| Compound | Space group | Case | Functional | Remark | Result |
|---|---|---|---|---|---|
| a-Si–C–H (6 at.% Si, 62 at.% C and 32 at.% H, 2.283 g/cm3) | - | - | ML-r2SCAN+rVV10 | a learned potential made the glass | Young's modulus 217 GPa |
| amorphous Ba50La25Ti19B6 oxide | - | - | ML-r2SCAN+rVV10 | a learned potential made the glass | density 5.27 g/cm³ |
| LaCo$_6$Sn$_4$ | P$\bar{6}$m2, #187 | - | ML-r2SCAN | - | plasma frequency 2.02 eV |
| crystalline Ti3NbC4 on amorphous Al2O3 | - | - | ML-r2SCAN | a learned potential made the glass | unrelaxed work of separation 1.07 J/m² |
| CdS–Hg$_x$Zn$_{1-x}$Te (x = 0.25) heterointerface on ZnTe(001) | - | - | ML-HSE06 + spin-orbit coupling | this method failed a lab check | electron barrier from the first layer into the second 0.72 eV |
| Y3ZnGa2BC | Cm | (30-1) surface | ML-r2SCAN | - | work function 3.48 eV |
| ω-Ti | - | single niobium impurity atom | ML-r2SCAN | - | heat of solution from its element 0.39 eV |
| cubic MgAl$_2$O$_4$ (100)/tetragonal TaO$_2$ (101) interface, lattice match 2 | - | - | ML-r2SCAN+rVV10 | this method failed a lab check | work of separation 2.86 J/m² |
| Fd-3m Mg2GeO4(111) on Fm-3m ZrO2(111) | - | - | ML-r2SCAN+rVV10 with HSE06 band edges | - | valence offset (film less substrate) -0.51 eV |
| CuSb2 | P21/c | (100) surface | ML-r2SCAN | - | work function 4.36 eV |
| a-La$_{0.51}$Hf$_{0.25}$Zr$_{0.17}$Sc$_{0.07}$O$_{1.71}$ | - | - | ML-r2SCAN+rVV10 | a learned potential made the glass | formation energy -3.76 eV/atom |
| Sr$_2$Sn | Pnma, #62 | - | ML-HSE06+D3 | - | estimated band gap 0.52 eV |
| BL NiBr$_2$ | - | - | ML-r2SCAN+rVV10 | this method failed a lab check | work of separation 0.220 J/m² |
| Ca$_6$Ga$_{11}$Ge$_5$Rh$_4$ | Im$\bar{3}$m, #229 | - | ML-r2SCAN | - | energy of formation -0.60 eV per atom |
| Hf$_2$CuZn$_3$ | Fmmm, #69 | neutral Va$_{\mathrm{Zn}}$, at the Zn-rich extreme | ML-r2SCAN | - | defect formation energy 1.86 eV |
| Ta | Im$\bar{3}$m, #229 | single tin impurity atom | ML-r2SCAN | - | heat of solution from its element -0.36 eV |
| Rb$_2$MnS$_2$ | Ibam, #72 | - | ML-r2SCAN+rVV10 and HSE06 | - | static permittivity 6.9 |
| CaCrRuO$_6$ | Imm2, #44 | - | ML-r2SCAN+U | - | bulk modulus 96 GPa |
| La$_3$PtBi(010) surface | Pnma, #62 | - | ML-r2SCAN+rVV10 | - | work function 3.15 eV |
| Mn | I$\bar{4}$3m, #217 | single ruthenium impurity atom | ML-r2SCAN | - | heat of solution from its element -0.70 eV |
| Sc$_7$Ti$_{22}$MoW$_3$N$_{33}$(110) surface | P1, #1 | - | ML-r2SCAN | - | surface energy 1.66 J/m² |
| RbLiN₂O₆ | R3̄ | - | ML-r2SCAN | - | hole mass 10.9 m_e |
| MnH2LaPO6 | C2/m | - | ML-r2SCAN+U | - | bulk modulus 96 GPa |
| SrSc$_2$CoAgTe$_3$Se | P$\bar{1}$, #2 | - | ML-r2SCAN | - | electronic permittivity 11.7 |
| ScWN$_3$ | P2$_1$/m, #11 | Mg$_{\mathrm{i}}$, growth conditions giving the lowest defect formation energy | ML-r2SCAN with HSE06 band edges | further charges may be stable | formation energy with Fermi level in mid gap 0.07 eV |
| SrBN | Cmcm, #63 | - | ML-r2SCAN | - | plasma frequency 2.06 eV |
| Zr3Bi2P2 | R-3m | (0001) surface | ML-r2SCAN | - | adsorption energy of F by r2SCAN 0.32 eV |
| SrLa$_2$As$_3$ | P$\bar{3}$m1, #164 | - | ML-r2SCAN+rVV10 | - | estimated band gap 0.00 eV |
| Y3Be9Pt9Au3Bi16 | R3m | - | ML-r2SCAN | - | shear modulus 34.0 GPa |
| Sc$_8$Sb$_4$Te$_2$Rh$_4$O$_3$ | P4/mmm, #123 | - | ML-HSE06 | - | estimated band gap 0.00 eV |
| a-W$_{0.79}$Ta$_{0.21}$O$_{2.895}$ | - | - | ML-r2SCAN+rVV10 | a learned potential made the glass | Young's modulus 44.3 GPa |
| a-La$_{0.52}$Al$_{0.29}$Ti$_{0.19}$O$_{1.595}$ | - | - | ML-r2SCAN | a learned potential made the glass | formation energy -3.40 eV/atom |